Machine-learning estimates, not calculations

surrogate r²SCAN+rVV10 predicts that orthorhombic SrCO3(001) with a hexagonal WN(0001) overlayer (remark: this method failed a lab check: work of separation) has a work of separation W_sep of 0.8 J/m2.
surrogate r²SCAN+rVV10 gives Au(111) on V2C(111) (ζ-Fe2N structure) (remark: this method has passed no lab check, and failed one on pairs that react) a work of separation W_sep of 2.91 J/m2.